A fitted model's guesses for materials that may not exist.

At the ML-r²SCAN level, the (101) facet of In2GaBP4 in I-42m shows an E_surf of 0.88 J m⁻². According to ML-r²SCAN, the (111) facet of MgCuTe in F-43m has an E_surf of 0.34 J m⁻².